Task: estimate the ML-DFT (r2SCAN) result for C15H15NO4S in P-1, no. 2 (at 300 K).
Answer: isotopically pure lattice thermal conductivity 1.48 W m-1 K-1

Q: What does ML-r2SCAN+U give for Sr3VO5 in I-42d (at 300 K)?
A: The isotopically pure lattice thermal conductivity is 1.55 W m-1 K-1.

Q: What does ML-r2SCAN+rVV10 give for Ac3 Gd1 In2 S3 Se3 in P-1, no. 2?
A: The isotropic average of the lattice thermal conductivity tensor at 300 K without isotopic disorder (phonon Boltzmann equation, r2SCAN meta-GGA) is 1.38 W m-1 K-1.

Q: What does ML-r2SCAN+rVV10 give for Ac8Y4Te2Se15S in P-6 (at 300 K)?
A: The isotopically pure lattice thermal conductivity is 1.01 W m-1 K-1.

Task: estimate the ML-DFT (r2SCAN) result for Y3NbO7 in P21/c (temperature: 300).
Answer: isotropic average of the lattice thermal conductivity tensor at 300 K without isotopic disorder (phonon Boltzmann equation, r2SCAN meta-GGA) 2.30 W m-1 K-1

Q: What does ML-r2SCAN+rVV10 give for Cl1 Cu1 Se1 Te1 in P21/c, no. 14 (at 300 K)?
A: The isotopically pure lattice thermal conductivity is 1.39 W m-1 K-1.

Task: estimate the ML-r2SCAN+rVV10 result for P2 Te1 Zn3 in Cc, no. 9 (at 300 K).
Answer: isotopically pure lattice thermal conductivity 7.1 W m-1 K-1

Q: What does ML-r2SCAN+rVV10 give for Bi2 Ge1 S5 Sb2 Te3 in Imm2, no. 44 (at 300 K)?
A: The isotopically pure lattice thermal conductivity is 0.85 W m-1 K-1.

Task: estimate the ML-r2SCAN+U result for HfTiCo2O6 in R3 (at 300 K).
Answer: isotopically pure lattice thermal conductivity 6.4 W m-1 K-1

Task: estimate the ML-DFT (r2SCAN) result for La2 N2 O2 Si1 in P1, no. 1 (at 300 K).
Answer: isotopically pure lattice thermal conductivity 2.87 W m-1 K-1

Q: What does ML-DFT (r2SCAN) give for Br4 Cs1 Nb1 O1 in C2, no. 5 (at 300 K)?
A: The isotopically pure lattice thermal conductivity is 0.84 W m-1 K-1.

Q: What does ML-r2SCAN+U give for Fe1 Li1 O4 Pd1 in Cmc21, no. 36 (at 300 K)?
A: The isotopically pure lattice thermal conductivity is 14.2 W m-1 K-1.

Q: What does ML-DFT (r2SCAN) give for Ho2 Na1 O4 Rb1 in P-6m2, no. 187 (at 300 K)?
A: The isotopically pure lattice thermal conductivity is 6.6 W m-1 K-1.

Q: What does ML-DFT (r2SCAN) give for ordered Sn0.25Ge0.5Si0.25 in I-42d, no. 122?
A: The isotropic average of the lattice thermal conductivity tensor at 300 K without isotopic disorder (phonon Boltzmann equation, r2SCAN meta-GGA) is 34 W m-1 K-1.

Task: estimate the ML-r2SCAN+rVV10 result for Ca6MnNi2As6 in Pbcn (at 300 K).
Answer: isotopically pure lattice thermal conductivity 2.32 W m-1 K-1

Q: What does ML-DFT (r2SCAN) give for KCu2AsS4 in I-42m (at 300 K)?
A: The isotopically pure lattice thermal conductivity is 1.20 W m-1 K-1.

Q: What does ML-r2SCAN+rVV10 give for At4 Rb3 Tl1 in R-3m, no. 166 (at 300 K)?
A: The isotopically pure lattice thermal conductivity is 0.43 W m-1 K-1.

Q: What does ML-r2SCAN+rVV10 give for Pb3 Sr1 Te4 in R-3m, no. 166 (temperature: 300)?
A: The isotropic average of the lattice thermal conductivity tensor at 300 K without isotopic disorder (phonon Boltzmann equation, r2SCAN meta-GGA) is 1.03 W m-1 K-1.

Q: What does ML-DFT (r2SCAN) give for B1 Ho1 O3 in P-1, no. 2 (at 300 K)?
A: The isotopically pure lattice thermal conductivity is 3.5 W m-1 K-1.

Q: What does ML-r2SCAN+rVV10 give for In2 P2 S3 Se5 in F-43m, no. 216 (at 300 K)?
A: The isotopically pure lattice thermal conductivity is 0.78 W m-1 K-1.

Q: What does ML-DFT (r2SCAN) give for Cu2 Ni1 O4 in C2/c, no. 15 (at 300 K)?
A: The isotopically pure lattice thermal conductivity is 8.5 W m-1 K-1.

Task: estimate the ML-r2SCAN+U result for potassium trifluoronickelate in Pnma, no. 62 (at 300 K).
Answer: isotopically pure lattice thermal conductivity 2.82 W m-1 K-1

Task: estimate the ML-DFT (r2SCAN) result for B6 F28 S3 Sr5 W1 in R-3m, no. 166 (at 300 K).
Answer: isotopically pure lattice thermal conductivity 0.83 W m-1 K-1

Task: estimate the ML-DFT (r2SCAN) result for strontium pyrotantalate in C2/m, no. 12 (at 300 K).
Answer: isotopically pure lattice thermal conductivity 3.8 W m-1 K-1

Q: What does ML-r2SCAN+U give for Ac3 Fe3 O23 Si8 Te2 in P63/mmc, no. 194 (at 300 K)?
A: The isotopically pure lattice thermal conductivity is 2.94 W m-1 K-1.

Task: estimate the ML-DFT (r2SCAN) result for Cs1 P2 Pa1 in R-3m, no. 166 (at 300 K).
Answer: isotopically pure lattice thermal conductivity 4.3 W m-1 K-1

Q: What does ML-r2SCAN+rVV10 give for palladium thiophosphate in P-3m1, no. 164 (at 300 K)?
A: The isotopically pure lattice thermal conductivity is 2.92 W m-1 K-1.

Q: What does ML-DFT (r2SCAN) give for Al4 In1 Nd2 Ni2 Sb7 in P21/m, no. 11 (temperature: 300)?
A: The isotropic average of the lattice thermal conductivity tensor at 300 K without isotopic disorder (phonon Boltzmann equation, r2SCAN meta-GGA) is 1.54 W m-1 K-1.

Task: estimate the ML-DFT (r2SCAN) result for NaGaGeO4 in I-4 (at 300 K).
Answer: isotopically pure lattice thermal conductivity 6.5 W m-1 K-1

Q: What does ML-DFT (r2SCAN) give for Y3O3Se in R-3 (at 300 K)?
A: The isotopically pure lattice thermal conductivity is 10.6 W m-1 K-1.

Task: estimate the ML-DFT (r2SCAN) result for Hf1 O8 Zn6 in Fm-3m, no. 225 (at 300 K).
Answer: isotopically pure lattice thermal conductivity 3.14 W m-1 K-1

Task: estimate the ML-DFT (r2SCAN) result for Ca2 Cu2 Te3 in C2/m, no. 12.
Answer: isotropic average of the lattice thermal conductivity tensor at 300 K without isotopic disorder (phonon Boltzmann equation, r2SCAN meta-GGA) 1.28 W m-1 K-1